Estimated by a model fitted to DFT

I4/m Ti4O5(001) on I4/mcm Zr2Si(001) by ML-estimated r2SCAN+rVV10 → W_sep 3.3 J m⁻²
MnIr(112) with an YMg(111) overlayer by ML-estimated r2SCAN+rVV10 → W_sep 3.4 J m⁻²
P4/nmm ZrS(001) on R-3 ZnTiO3(0001) by ML-estimated r2SCAN+rVV10 (remark: this method failed a lab check: work of separation) → W_sep 0.6 J m⁻²
Bi₂GeO₅(100) with a TaAs(001) overlayer by ML-estimated r2SCAN+rVV10 (remark: this method failed a lab check: work of separation) → W_sep 3.5 J m⁻²
AgAlTe₂(110) with a Nb₃Si₂(111) overlayer by ML-estimated r2SCAN+rVV10 (remark: this method failed a lab check: work of separation) → W_sep 2.1 J m⁻²
PtAl(110) with a TiGa₃(112) overlayer by ML-estimated r2SCAN+rVV10 → W_sep 2.7 J m⁻²
P63/mmc Er(10-11) on Pm-3m HfRu(110) by ML-estimated r2SCAN+rVV10 → W_sep 3.3 J m⁻²
Fm-3m Cu(100) on P21/c Co2Al9(001) by ML-estimated r2SCAN+rVV10 → W_sep 3.2 J m⁻²
PdCu₃(111) with a Ti₃InN(111) overlayer by ML-estimated r2SCAN+rVV10 → W_sep 3.6 J m⁻²
P42/mnm CoGa3(100) on Fm-3m CeO2(111) by ML-estimated r2SCAN+rVV10 (remark: this method failed a lab check: work of separation) → W_sep 1.3 J m⁻²
Pd₇Se₄(100) with an Ag(111) overlayer by ML-estimated r2SCAN+rVV10 → W_sep 1.9 J m⁻²
LaGaO₃(100) covered by Pd(001) by ML-estimated r2SCAN+rVV10 (remark: this method failed a lab check: a work of adhesion's change between two substrates) → W_sep 1.6 J m⁻²
Li₂AgSb(110) with an ilmenite-type CaSnO₃(101̄4) overlayer by ML-estimated r2SCAN+rVV10 → W_sep 1 J m⁻²
FePt(101) with a Nb₄O₅(100) overlayer by ML-estimated r2SCAN+rVV10 → W_sep 3.6 J m⁻²
Fm-3m ScS(100) on P4/nmm BiOI(001) by ML-estimated r2SCAN+rVV10 (remark: this method failed a lab check: work of separation) → W_sep 0.4 J m⁻²
Y₂Si₂O₇(111) covered by Nb(110) by ML-estimated r2SCAN+rVV10 (remark: this method failed a lab check: a work of adhesion's change between two substrates) → W_sep 1.5 J m⁻²
NbAs₂(101̄) with an In(101) overlayer by ML-estimated r2SCAN+rVV10 → W_sep 1.3 J m⁻²
CaCd₂As₂(0001) with a LaTe(100) overlayer by ML-estimated r2SCAN+rVV10 (remark: this method failed a lab check: work of separation) → W_sep 0.8 J m⁻²
SrMg₂N₂(0001) with a TbMg(100) overlayer by ML-estimated r2SCAN+rVV10 (remark: this method failed a lab check: work of separation) → W_sep 1.6 J m⁻²
Tl(0001) on Ni2Si(100) (Co2Si structure) by ML-estimated r2SCAN+rVV10 (remark: this method has passed no lab check, and failed one on pairs that react) → W_sep 1.7 J m⁻²
Pd(111) with a PtSi(100) overlayer by ML-estimated r2SCAN+rVV10 → W_sep 3.9 J m⁻²
tetragonal GeO₂(110) with a Co₂MnSn(110) overlayer by ML-estimated r2SCAN+rVV10 (remark: this method failed a lab check: work of separation) → W_sep 1.6 J m⁻²
ScBO₃(101̄4) with a BiOBr(001) overlayer by ML-estimated r2SCAN+rVV10 → W_sep 0.3 J m⁻²
Cr₃Si(111) with a ZrTe₂(0001) overlayer by ML-estimated r2SCAN+rVV10 → W_sep 1.5 J m⁻²